Estimated by a model fitted to DFT

According to ML-r2SCAN+rVV10, BeS(110) with a Bi(01-12) overlayer (remark: this method failed a lab check: work of separation) has a work of interfacial separation of 0.25 J/m2. At the ML-r2SCAN+rVV10 level, PdTe(10-10) with a Ni$_3$Se$_2$(10-11) overlayer shows a work of interfacial separation of 0.82 J/m2. At the ML-r2SCAN+rVV10 level, Sc(0001) on C-ended WC(0001) (tungsten carbide structure) (remark: this method has passed no lab check, and failed one on pairs that react) shows a work of separation (WoS) of 7.85 J/m2. At the ML-r2SCAN+rVV10 level, Pm-3m YbIn(110) on Pnma PtSi(101) shows a work of interfacial separation of 2.82 J/m2. At the ML-r2SCAN+rVV10 level, Pd$_4$S(001) with a HfC(100) overlayer shows a work of interfacial separation of 3.1 J/m2. According to ML-r2SCAN+rVV10, Pt$_2$Si(112) with a PtIn$_2$(111) overlayer has a work of interfacial separation of 2.09 J/m2. According to ML-r2SCAN+rVV10, CdCl$_2$(0001) with a Ti$_2$AlC(0001) overlayer (remark: this method failed a lab check: work of separation) has a work of interfacial separation of 2.23 J/m2. According to ML-r2SCAN+rVV10, Sr$_3$Ti$_2$O$_7$(001) with a NiAl(110) overlayer (remark: this method failed a lab check: work of separation) has a work of interfacial separation of 1.03 J/m2.